Surrogate-model predictions (not simulated directly).

crystal	space group	system	theory	result
Sr$_3$Hg$_2$Se$_5$	I$\bar{4}$m2, #119	-	ML-r²SCAN and r²SCAN+rVV10	clamped-ion dielectric permittivity ε(∞) 7.31
Li$_5$Pd$_{18}$Pt$_5$Rh$_{12}$	F$\bar{4}$3m, #216	(100) face	ML-r²SCAN	workfunction 4.59 eV